These calculated values have been blurred a little, so none is exact

Crystal, Symmetry, Case, Theory, Remark, Result
diamond cubic Si, Fd-3m, Se on Si's site next to interstitial O, approximate HSE06, -, pairing energy (energy released on pairing) for Se(Si)• + Oᵢ× -> (Se(Si)-Oᵢ)• -0.04 eV
3C-silicon carbide, -, boron–boron complex (B(Si)–B(Si)), approximate HSE06, -, (-/2-) level relative to the valence band maximum 1.15 eV
wurtzite gallium(III) nitride, -, beryllium–iron complex (Be(Ga)–Fe(Ga)), approximate HSE06, -, (0/-) level's depth below the conduction band minimum 2.46 eV
β-gallium(III) oxide, C2/m, "interstitial hydrogen diffusion, charge state +1", approximate r²SCAN, -, migration barrier height along [0 1 0] 0.48 eV
m-hafnia, -, fluorine–vacancy complex (F(O)–v(Hf)), approximate HSE06, v_Hf(-4) may not be converged, pairing energy (energy released on pairing) for F(O)• + v(Hf)′′′′ -> (F(O)-v(Hf))′′′ 1.64 eV
ZrO2, P21/c, "Ca migration by the interstitial mechanism, monoclinic, charge +2", approximate r²SCAN, -, (1̄ 0 2) in-plane migration barrier 2.4 eV
LaAlO3, R-3c, "F migration by the vacancy mechanism, rhombohedral, on O's site, paired with a vacancy of O, charge +3", approximate HSE06, "The guest and the vacancy have formal charges of one sign, so they may repel, and be kept together only by the definition", migration energy (Em) for three-dimensional transport 0.5 eV
diamond-cubic Ge, Fd-3m, C on Ge's site next to N on Ge's site, approximate HSE06, -, (0/-) level relative to the valence band maximum 0.73 eV
theta-aluminum oxide, -, vacancy–hydrogen complex (v(O)–Hᵢ), approximate HSE06, the atom fills the vacancy, (3+/+) level relative to the valence band maximum 2.08 eV